None of the values below was calculated or measured; each is a machine-learned estimate of what the named method would yield. Some random noise has been added.

For a single Zr interstitial and In occupying one Ge site side by side in SiGe (F-43m) (remark: all defects neutral), we find the ML-predicted HSE06 pair binding energy to be 2.0 eV.
For a system consisting of a single Ru interstitial paired with Re on a host lattice site at nearest-neighbour distance in Ge, the ML-predicted HSE06 binding energy (separated minus paired, all defects neutral) is 1.8 eV.
Method: ML-predicted HSE06; property: pair binding strength (energy by which the neutral pair lies below its separate neutral constituents); structure: a pair of adjacent defects in germanium comprising Pd on a host lattice site and an interstitial W atom; value: 1.67 eV.
Question: For the Cl-on-Si substitution adjacent to interstitial Sc in Si, what is the neutral-pair binding energy (positive when the pair is more stable than its separate neutral parts) in ML-predicted HSE06? Answer: about 2.2 eV.
In the case of silicon with interstitial Na sitting right next to Cl at a site normally held by Si, the pair binding strength (energy by which the neutral pair lies below its separate neutral constituents) from ML-predicted HSE06 is 1.7 eV.
ML-predicted HSE06 | the Co interstitial immediately neighbouring the Na_i defect in SiGe (F-43m) | pair binding energy (neutral charge states, negative if unbound) | about 1.3 eV
According to ML-predicted HSE06, the stepwise interstitial binding energy for one Pd atom in an interstitial position held at the vacancy-centred Se4V cluster in silicon (remark: all defects neutral) equals about 0.9 eV.
For a system consisting of Ge containing the Zr interstitial attached to the P3V cluster (remark: all defects neutral), the ML-predicted HSE06 interstitial trapping energy is 3.3 eV.
We report the ML-predicted HSE06 pair stabilization energy (energy saved by combining two neutral defects into a neutral complex) for the nearest-neighbour configuration of W on the Ge sublattice and the Sb_Ge substitutional defect in germanium as about 1.5 eV.
As for S on the Si sublattice next to a single Y atom replacing Si in SiGe, ordered as zinc blende (the real alloy is random), the neutral binding energy (referenced to the two isolated neutral defects, positive if pairing is favoured) with ML-predicted HSE06 comes out at 1.69 eV.
For a system consisting of a complex of an interstitial F atom and one P atom in place of a host Si atom at nearest-neighbour separation in SiGe, ordered as zinc blende (the real alloy is random) (remark: all defects neutral), the ML-predicted HSE06 pair binding energy is 1.38 eV.
Next is the nearest-neighbour pair of a single B interstitial and the Ag_Ge substitutional defect in SiGe, ordered as zinc blende (the real alloy is random), where ML-predicted HSE06 puts the binding energy (separated minus paired, all defects neutral) at 3.0 eV.
ML-predicted HSE06 predicts the cumulative binding energy for the dopant-decorated vacancy MgZn2V in germanium (remark: all defects neutral) to be 3.4 eV.
